Compound	Symmetry	Theory	Refractive index at 589 nm (E ⊥ c)
Cs4Ga3YS8	R-3m	ML-r2SCAN+rVV10 shifted to the HSE06 gap	2.17
Cl4Cs2Eu	I4/mmm, #139	ML-r2SCAN+rVV10 shifted to the HSE06 gap	1.64